Estimated by a model fitted to DFT

Compound	Theory	Remark	Result
bcc W (110)/trigonal Er2O2Se (0001) junction	ML-predicted r2SCAN+rVV10	this method failed a lab check: work of separation	work of separation (WoS) 1.87 J m-2
Na(110) on TaSi2(11−21) (C40 structure)	ML-predicted r2SCAN+rVV10	this method has passed no lab check, and failed one on pairs that react	interfacial cleavage energy 1.29 J m-2
Nb (110) on KMgF3 (110) (cubic perovskite structure)	ML-predicted r2SCAN+rVV10	this method failed a lab check: a work of adhesion's change between two substrates	interfacial cleavage energy 0.74 J m-2
cubic FeNi3 (111)/hexagonal Tc (10-10) junction	ML-predicted r2SCAN+rVV10	-	work of separation (WoS) 4.98 J m-2
Pm-3m BaMoO3(100) on R-3m CaUO4(01-12)	ML-predicted r2SCAN+rVV10	this method failed a lab check: work of separation	work of separation (WoS) 1.71 J m-2
cubic Co2MnSi (111)/cubic K2PdCl6 (111) junction	ML-predicted r2SCAN+rVV10	this method failed a lab check: work of separation	work of separation (WoS) 1.86 J m-2
monoclinic NdS2 (100)/orthorhombic BaTiO3 (100) junction	ML-predicted r2SCAN+rVV10	-	work of separation (WoS) 1.71 J m-2
R-3 CaSnO3(0001) on R-3m Cs2O(0001)	ML-predicted r2SCAN+rVV10	-	work of separation (WoS) 0.39 J m-2
R-3c LaAlO3(01-12) on C2/c BiO2(100)	ML-predicted r2SCAN+rVV10	-	work of separation (WoS) 2.47 J m-2
tetragonal Nb5Se4 (110)/rhombohedral AgScO2 (01-12) junction	ML-predicted r2SCAN+rVV10	this method failed a lab check: work of separation	work of separation (WoS) 0.78 J m-2
Im-3m Ta(110) on P63/mmc BaNiO3(10-10)	ML-predicted r2SCAN+rVV10	this method failed a lab check: work of separation	work of separation (WoS) 2.58 J m-2
tetragonal NbPd3 (112)/bcc V (111) junction	ML-predicted r2SCAN+rVV10	-	work of separation (WoS) 4.1 J m-2